Values estimated by a neural network (not first-principles results):

ML-DFT-HSE06 run on PtMg5O6 (C2/m), (10-1) surface, from the bulk band edges finished: E_vac − E_VBM = 4.6 eV
ML-DFT-r2SCAN run on FeBe2Al4 (Cmmm) finished: intraband plasma frequency = 3.8 eV